# Values estimated by a neural network

Q: What does ML-r2SCAN give for a (1 3 0)-oriented surface of orthorhombic La3 Te2 Y1 [Imma]?
A: The tensile surface stress averaged over directions is 0.85 N/m.

Task: estimate the ML-r2SCAN result for the (101) surface of Dy2Zn3Ge4 [Cmce].
Answer: tensile surface stress averaged over directions 1.19 N/m

Q: What does ML-r2SCAN+rVV10 give for a (1 0 0)-oriented surface of tetragonal Cl12 K4 Sb1 Tl1 [I41/amd]?
A: The tensile surface stress averaged over directions is 0.06 N/m.

Q: What does ML-r2SCAN give for a (1 1 0)-oriented surface of tetragonal N1 Th2 [P42/mnm]?
A: The tensile surface stress averaged over directions is 1.50 N/m.

Q: What does ML-r2SCAN+rVV10 give for a (1 1 6)-oriented surface of tetragonal K1 Sb1 Te2 Tl2 [I-4m2]?
A: The tensile surface stress averaged over directions is 0.18 N/m.

Q: What does ML-r2SCAN give for a (0 0 1)-oriented surface of orthorhombic Al6 Fe5 [Immm]?
A: The tensile surface stress averaged over directions is 1.91 N/m.

Task: estimate the ML-r2SCAN result for the (101) surface of Ga5GeB2 [I4/mcm].
Answer: tensile surface stress averaged over directions 0.87 N/m

Task: estimate the ML-r2SCAN result for the (001) surface of CaRhAs3 [Cmmm].
Answer: tensile surface stress averaged over directions 0.53 N/m

Task: estimate the ML-r2SCAN result for a (10-13)-oriented surface of hexagonal Bi3 Ca3 Rh1 [P-6m2].
Answer: tensile surface stress averaged over directions 0.58 N/m

Task: estimate the ML-r2SCAN result for a (10-10)-oriented surface of hexagonal Ge1 P3 Si4 [P6122].
Answer: tensile surface stress averaged over directions 0.70 N/m

Q: What does ML-r2SCAN give for a (1 1 0)-oriented surface of monoclinic Ag1 Ba2 Zn3 [Cm]?
A: The tensile surface stress averaged over directions is 0.43 N/m.

Task: estimate the ML-r2SCAN+rVV10 result for a (0 0 1)-oriented surface of orthorhombic Cl4 K2 Mg1 [Pnma].
Answer: tensile surface stress averaged over directions 0.02 N/m

Task: estimate the ML-r2SCAN result for a (1 3 0)-oriented surface of orthorhombic Al1 Au3 Mg2 [Cmmm].
Answer: tensile surface stress averaged over directions 2.11 N/m

Task: estimate the ML-r2SCAN result for the (001) surface of RuAl2 [Fddd].
Answer: tensile surface stress averaged over directions 3.01 N/m

Q: What does ML-r2SCAN+rVV10 give for a (0 1 0)-oriented surface of orthorhombic Ba2 In3 P3 Sb1 Sr1 [Cmc21]?
A: The tensile surface stress averaged over directions is 0.31 N/m.

Q: What does ML-r2SCAN give for a (01-12)-oriented surface of trigonal Ga1 In1 Pt4 Sc2 [P-3m1]?
A: The tensile surface stress averaged over directions is 1.16 N/m.